Calculated results with some random noise added

4H-SiC, vacant Si site beside a Ti_Si substitution by approximate HSE06 (remark: Ti_Si–v_Si(+1) can rearrange into a lower defect; Ti_Si–v_Si can rearrange into a lower defect; v_Si can rearrange into a lower defect) => charge-conserving binding energy for Ti_Si(0) + v_Si(0) + h⁺ → Ti_Si–v_Si(+1) 0.03 eV